Estimated by a model fitted to DFT

the YIr2(110)/HfIr3(110) interface was studied in estimated r2SCAN+rVV10, where its work of separation per unit area equals 5.6 J m⁻². Nb(110) on In2O3(110) (bixbyite structure) was studied in estimated r2SCAN+rVV10 (remark: this method failed a lab check: a work of adhesion's change between two substrates), where its interface separation energy equals 3.3 J m⁻². the ZrSi2(001)/TiC(100) interface was studied in estimated r2SCAN+rVV10, where its work of separation per unit area equals 2.6 J m⁻². Within estimated r2SCAN+rVV10, the Mg(10-10)/TiTc(100) interface is found to have a work of separation per unit area of 3.2 J m⁻². Within estimated r2SCAN+rVV10, Nb(110) on RuO2(101) (rutile structure) (remark: this method has passed no lab check, and failed one on pairs that react) is found to have an interface separation energy of 4.8 J m⁻². the Fe(110)/PdSi(111) interface was studied in estimated r2SCAN+rVV10, where its work of separation per unit area equals 4.1 J m⁻². Within estimated r2SCAN+rVV10, the Ba5Ta4O15(0001)/SnSe(010) (Cmcm) interface is found to have a work of separation per unit area of 0.4 J m⁻². Within estimated r2SCAN+rVV10, W2C(111) (ζ-Fe2N type) with a Ba(110) overlayer (remark: this method has passed no lab check, and failed one on pairs that react) is found to have an interface separation energy of 2 J m⁻². Pna21 CdP2(100) on I-42d AgAlTe2(110) was studied in estimated r2SCAN+rVV10, where its work of separation per unit area equals 0.4 J m⁻². Within estimated r2SCAN+rVV10, P63/mcm Hf5Ge3(10-10) on Fm-3m HfO2(111) (remark: this method failed a lab check: work of separation) is found to have a work of separation per unit area of 2 J m⁻². Within estimated r2SCAN+rVV10, the PtGe(101)/Ir(100) interface is found to have a work of separation per unit area of 3.9 J m⁻². Within estimated r2SCAN+rVV10, the LaMg2(110)/Sc2O2S(0001) interface (remark: this method failed a lab check: work of separation) is found to have a work of separation per unit area of 1.1 J m⁻². Within estimated r2SCAN+rVV10, Pnma SrNbO3(010) on P4/nmm BaHfN2(001) (remark: this method failed a lab check: work of separation) is found to have a work of separation per unit area of 3.2 J m⁻². Pm-3m TbZn(100) on Fd-3m HfMo2(110) was studied in estimated r2SCAN+rVV10, where its work of separation per unit area equals 3.7 J m⁻². P63mc GaN(11-20) on P2/c YTaO4(001) was studied in estimated r2SCAN+rVV10, where its work of separation per unit area equals 2.3 J m⁻². Within estimated r2SCAN+rVV10, the NaI(100)/Sr4As2O(001) interface is found to have a work of separation per unit area of 0.4 J m⁻². Imm2 Cu2SnTe3(010) on P4/nmm Ta2Se(001) was studied in estimated r2SCAN+rVV10, where its work of separation per unit area equals 0.3 J m⁻². Within estimated r2SCAN+rVV10, the CrB4(100)/BeTe(110) interface (remark: this method failed a lab check: work of separation) is found to have a work of separation per unit area of 1.9 J m⁻². Within estimated r2SCAN+rVV10, the bcc W(111)/CdP2(100) interface (remark: this method failed a lab check: work of separation) is found to have a work of separation per unit area of 2.4 J m⁻². the YGe(010)/PbSe(111) interface was studied in estimated r2SCAN+rVV10 (remark: this method failed a lab check: work of separation), where its work of separation per unit area equals 1.4 J m⁻². Al-terminated Ti2AlN(0001) (211 MAX type) with a Sc(0001) overlayer was studied in estimated r2SCAN+rVV10 (remark: this method has passed no lab check, and failed one on pairs that react), where its interface separation energy equals 3 J m⁻². the YCu5(10-10)/SiO2(001) (I-42d) interface was studied in estimated r2SCAN+rVV10 (remark: this method failed a lab check: work of separation), where its work of separation per unit area equals 2.7 J m⁻². the cubic GeTe(110)/RbDyO2(10-14) interface was studied in estimated r2SCAN+rVV10, where its work of separation per unit area equals 0.5 J m⁻². the Hf5Ge3(10-10)/K2Se(110) interface was studied in estimated r2SCAN+rVV10 (remark: this method failed a lab check: work of separation), where its work of separation per unit area equals 1.2 J m⁻². the Pd4Se(001)/AlP(100) interface was studied in estimated r2SCAN+rVV10 (remark: this method failed a lab check: work of separation), where its work of separation per unit area equals 3.5 J m⁻². P63/mcm Sc5Ge3(0001) on I4/mmm Bi2O2Te(101) was studied in estimated r2SCAN+rVV10 (remark: this method failed a lab check: work of separation), where its work of separation per unit area equals 2.8 J m⁻². the Ru2B3(10-12)/NaCl(100) interface was studied in estimated r2SCAN+rVV10 (remark: this method failed a lab check: work of separation), where its work of separation per unit area equals 0.6 J m⁻². Within estimated r2SCAN+rVV10, the ScGe2(010)/In(001) interface is found to have a work of separation per unit area of 1.6 J m⁻². the cubic CdS(111)B/InSe(0001) (P-6m2) interface was studied in estimated r2SCAN+rVV10, where its work of separation per unit area equals 0.4 J m⁻². Within estimated r2SCAN+rVV10, the Zr5Te4(100)/AlAs(110) interface (remark: this method failed a lab check: work of separation) is found to have a work of separation per unit area of 0.9 J m⁻². Pm-3m MgAg(110) on P63/mmc Pm(0001) was studied in estimated r2SCAN+rVV10, where its work of separation per unit area equals 2 J m⁻². Within estimated r2SCAN+rVV10, R-3m CuRhO2(10-11) on Pm-3m CsAu(100) is found to have a work of separation per unit area of 1.4 J m⁻².